# Learned estimates of DFT results for materials that may not exist (not simulated directly)

ML-r2SCAN+rVV10 run on W(100)/1L-ZrS3 junction finished: unrelaxed work of separation = 5.89 J/m²
ML-HSE06 + SOC run on InGaAs (In content 50%)/InAs, coherently strained to (001)-oriented InP (remark: this method failed a lab check) finished: electron barrier from the first layer into the second = -0.19 eV
ML-HSE06 run on Ru3P4 (space group P-1) finished: predicted band gap = 0.00 eV
ML-HSEsol run on K3AgF4 (space group Pm-3m) finished: predicted band gap = 3.97 eV
ML-r2SCAN+rVV10 with HSE06 band edges run on ZrSiSe/1L-ZrNCl junction (remark: this method failed a lab check) finished: electron barrier = 0.37 eV
ML-r2SCAN run on Ti3VZn4 (space group Pmmm), (010) slab finished: surface energy = 1.87 J/m²
ML-HSE06 run on Cu3Ga3Te4Se2 (space group C2), Mg replacing Cu (remark: further charges may be stable) finished: transition level above valence band (+1/0) = 1.29 eV
ML-r2SCAN run on zinc orthostannate (Zn2SnO4) (space group I-42d) finished: static dielectric constant = 9.6
ML-r2SCAN run on V4N5 (space group P63/mmc), neutral N vacancy, N-rich conditions finished: formation energy = 1.61 eV
ML-r2SCAN run on BaSrZnWO6 (space group I-4), (100) slab finished: ionization potential = 5.95 eV
ML-r2SCAN run on melt-quenched amorphous Co60B22Sb18 (remark: a learned potential made the glass) finished: formation energy = 0.12 eV/atom
ML-r2SCAN run on Sc4AlN5 (space group I-4) finished: bulk modulus = 158 GPa
ML-r2SCAN run on InSc3O6 (space group P-1) finished: mean linear thermal expansion at 300 K = 6.3 ppm/K
ML-HSE06 run on TmMgScCS2 (space group P3m1), Sb replacing S (remark: further charges may be stable; 4f levels left out) finished: transition level above valence band (0/-1) = 0.26 eV
ML-r2SCAN run on Sc8ThGe2S8 (space group P2/m), (113) slab finished: work function = 3.24 eV
ML-r2SCAN+rVV10 run on BeInAl2AsSe3S (space group P1) finished: mean linear thermal expansion at 300 K = 6.9 ppm/K